This document contains no calculations or measurements, only machine-learned estimates of what each named method would give. Some random noise has been added.

Within the surrogate r2SCAN approximation, the relaxed separation energy per unit area for an overlayer of Rh(111) on lithium niobate-type LiNbO3(11-20) with 4.9e14 atoms/cm² of B at the buried interface (remark: not checked against measurements) takes the value 1.3 J/m².
Surrogate HSE06 | the Na_i defect immediately neighbouring interstitial S in cuprite Cu2O (remark: all defects neutral) | pair binding energy | 1.9 eV
We report the surrogate HSE06 pairing energy (isolated neutral defects minus neutral pair, positive if bound) for a defect pair in BN (P63/mmc) with an extra Nb atom between lattice sites next to the Fe interstitial as about 2.4 eV.
Next is the nearest-neighbour pair of Cd substituting for Ge and a vacancy left by a missing Ge atom in SiGe, ordered as zinc blende (the real alloy is random) (remark: all defects neutral), where surrogate HSE06 puts the pair binding energy at 2.3 eV.
In this work, the pairing energy (isolated neutral defects minus neutral pair, positive if bound) for H occupying one Se site in the first coordination shell of an extra B atom on the monolayer in monolayer MoSe2 at the surrogate HSE06 level is 2.9 eV.
In this work, the defect binding energy (pair and separate parts all uncharged, positive means bound) for a complex of interstitial N and substitutional H on the Se site at nearest-neighbour separation in bulk 2H-WSe2 at the surrogate HSE06 level is 4.10 eV.
